Estimates for ideal, clean interfaces

Formula	Method	Remark	Work of separation [J/m²]
α2-Ti3Al(0001)/fcc Pt(100)	ML-predicted r2SCAN+rVV10	-	6.22
C40 TaGe2(10-11)/hcp Er(0001)	ML-predicted r2SCAN+rVV10	-	3.24
tetragonal CuAu(001)/rhombohedral RbDyS2(10-11)	ML-predicted r2SCAN+rVV10	this method failed a lab check: work of separation	1.17
cubic BaNbO3(100)/fcc Ni(100)	ML-predicted r2SCAN+rVV10	-	2.9
α-MoGe2(100)/fcc Pd(111)	ML-predicted r2SCAN+rVV10	-	3.72
tetragonal TiSb2(110)/perovskite Ti3AlC(100)	ML-predicted r2SCAN+rVV10	-	2.54
F-43m CuBr(110) on P-4m2 Si3Ge(112) [diamond structure (110)]	ML-predicted r2SCAN+rVV10	-	1.21
trigonal Zr5Te6(10-11)/tetragonal AgAlSe2(101)	ML-predicted r2SCAN+rVV10	this method failed a lab check: work of separation	0.54
orthorhombic Pt3Ge2(100)/AuCu3-type TmIn3(100)	ML-predicted r2SCAN+rVV10	-	3.09
Fm-3m Pd(111) on P-3m1 TiSe2(0001)	ML-predicted r2SCAN+rVV10	-	1.42
Im-3m Nb(100) on Fm-3m ThN(100)	ML-predicted r2SCAN+rVV10	-	2.78
Pnma IrSi(011) on Fm-3m LaH2(111)	ML-predicted r2SCAN+rVV10	-	2.41